Machine-learning estimates, not calculations

With ML-r2SCAN, we obtain for the 0 state of substitutional Te on the O sublattice diffusing with a O vacancy in hafnon, HfSiO4 a long-range migration barrier of 4.2 eV.

With ML-r2SCAN, we obtain for substitutional I on the Si sublattice diffusing with a Si vacancy in the -1 charge state in SiC (3C) a migration energy of 4.57 eV.